ML estimates for possibly hypothetical materials.

With ML-r2SCAN, we obtain for InPt7Ca2Si3 in No. 119 a bulk-to-shear modulus ratio of 2.80.
With ML-r2SCAN, we obtain for TaZnN2 in No. 156 a bulk-to-shear modulus ratio of 2.45.
Calculations on FeCoCaC2 in No. 119 with ML-r2SCAN yield a bulk-to-shear modulus ratio of 1.84.
Calculations on SrCaGa4 in Immm with ML-r2SCAN yield a bulk-to-shear modulus ratio of 1.32.
Calculations on HfTi2Ag in P4/mmm with ML-r2SCAN yield a bulk-to-shear modulus ratio of 2.15.
With ML-r2SCAN, we obtain for Y13In2 in P-1 a bulk-to-shear modulus ratio of 1.72.
With ML-r2SCAN, we obtain for Y2CaSi2 in No. 164 a bulk-to-shear modulus ratio of 1.69.
With ML-r2SCAN, we obtain for In5Ca in No. 191 a bulk-to-shear modulus ratio of 4.19.
With ML-r2SCAN, we obtain for Mg2CaSr8 in No. 12 a bulk-to-shear modulus ratio of 2.20.
With ML-r2SCAN+rVV10, we obtain for platinum(II) fluoride in No. 166 a bulk-to-shear modulus ratio of 3.11.
Calculations on Pd12NiCu4Ga in No. 123 with ML-r2SCAN yield a bulk-to-shear modulus ratio of 3.45.
Calculations on Cr4C3N in No. 166 with ML-r2SCAN yield a bulk-to-shear modulus ratio of 1.36.
Calculations on K2NaCoN6O12 in No. 202 with ML-r2SCAN+U yield a bulk-to-shear modulus ratio of 1.81.
With ML-r2SCAN, we obtain for NaGaCuBPt5 in No. 51 a bulk-to-shear modulus ratio of 2.83.
Calculations on BaC6 in No. 221 with ML-r2SCAN yield a bulk-to-shear modulus ratio of 1.48.
With ML-r2SCAN, we obtain for VSiRh4Ga2 in No. 123 a bulk-to-shear modulus ratio of 2.52.
With ML-r2SCAN, we obtain for FeGa2SeTe3 in P1 a bulk-to-shear modulus ratio of 1.76.
With ML-r2SCAN, we obtain for Ti3MnAl4Fe in C2/m a bulk-to-shear modulus ratio of 1.48.
Calculations on C4H6NiN6Na2O4 in No. 13 with ML-r2SCAN+rVV10 yield a bulk-to-shear modulus ratio of 2.27.
With ML-r2SCAN, we obtain for GaCr2MoSc4 in No. 107 a bulk-to-shear modulus ratio of 1.86.
With ML-r2SCAN, we obtain for Pd18Ga3Zn11La2 in No. 59 a bulk-to-shear modulus ratio of 3.28.
Calculations on AgPt5P in No. 123 with ML-r2SCAN yield a bulk-to-shear modulus ratio of 3.83.
With ML-r2SCAN, we obtain for In10CoFeS16 in No. 70 a bulk-to-shear modulus ratio of 2.32.
Calculations on Sc3MoRh4 in I4/mmm with ML-r2SCAN yield a bulk-to-shear modulus ratio of 2.78.
Calculations on PbZr2As in No. 194 with ML-r2SCAN yield a bulk-to-shear modulus ratio of 2.08.
Calculations on MgSr4Ba4 in No. 87 with ML-r2SCAN yield a bulk-to-shear modulus ratio of 1.92.
Calculations on Mn3Sc2 in No. 139 with ML-r2SCAN yield a bulk-to-shear modulus ratio of 1.44.
Calculations on DyAl2Si2 in P-3m1 with ML-r2SCAN yield a bulk-to-shear modulus ratio of 1.79.
With ML-r2SCAN, we obtain for ScMnPrC2 in I-4m2 a bulk-to-shear modulus ratio of 1.72.
Calculations on SnPd4Mg5 in No. 123 with ML-r2SCAN yield a bulk-to-shear modulus ratio of 3.67.
Calculations on MnMoHf in No. 74 with ML-r2SCAN yield a bulk-to-shear modulus ratio of 2.11.
With ML-r2SCAN+U, we obtain for CsSr2O4 in Cm a bulk-to-shear modulus ratio of 2.21.